K3UTe2Cl6 (P21/c, monoclinic)
functional: ML-r2SCAN+rVV10 shifted to the HSE06 gap
estimated onset above band gap: 0.063 eV

Cd2Ni3SbO8 (R-3m)
functional: ML-DFT-r2SCAN
magnetisation: 0.199 T

Sr$_4$Mg$_6$F$_{19}$ (I23)
functional: ML-DFT-r2SCAN
mean phonon frequency: 257 cm-1

CaGeV2O8 (P-1)
functional: ML-DFT-r2SCAN
elastic constant (C12): 57 GPa